Estimates, from a fitted model

Columns: ML-estimated energy gap [electronvolts]; ML-estimated heat conductivity [W m⁻¹ K⁻¹]
Ca₂EuSb₂: 1.0 2.62
CsGd9(Cd2Se9)2: 2.0 1.32
CsNaCl2: 7.9 0.91
LiPS₂: 2.2 2.86
BaTb₂Ti₃O₁₀: 3.3 1.48
BaHgTe₂: 1.1 0.486
Cs₃Te₀.₁Sb₀.₉: 1.4 0.432
Na₂ZnSiS₄: 3.8 1.38